Estimates for ideal, clean interfaces

silver (111)/magnesium gallate (001) | ML-estimated r2SCAN+rVV10 (remark: this method failed a lab check: a work of adhesion's change between two substrates) | ideal work of separation (W_sep): 0.6 J/m^2
Mo3Ga (100)/AlTi4N3 (0001) | ML-estimated r2SCAN+rVV10 | separation work: 5 J/m^2